Estimates, from a fitted model

For each compound: ML-estimated shear modulus [GPa]; ML-estimated atomic volume [Å^3]
Al₀.₈Co₆.₃₂W₀.₇₀₄Mo₀.₁₇₆ 98 11.60
Te₀.₉₉Se₀.₀₁ (space group P3₂21) 16.1 34.2
Ta3.7Sb0.3 74 18.40
Zr₃Mn₂C₂N₃ 116 11.59
MgTiIr₂Sb₂ 53 19.11
Ba2FeCoO5 43.8 15.12
Ni₂AlC 72 10.28
Fe₂Hf₀.₆₃Ti₀.₃₇ 83 13.80